# Values estimated by a neural network for materials that may not exist

Zr2ON2 (I4/mmm); ML-r²SCAN; hole mass (in the ab plane): 0.84 m_e
PrBiO2Br2 (P4mm); ML-r2SCAN+rVV10; hole mass (in the ab plane): 1.13 m_e
Ca2Tb2Cu2Ti2O11 (P4/mmm); ML-r²SCAN; hole mass (in the ab plane): 0.42 m_e
FrLiCdS2 (I-4m2); ML-r2SCAN+rVV10; hole mass (in the ab plane): 1.58 m_e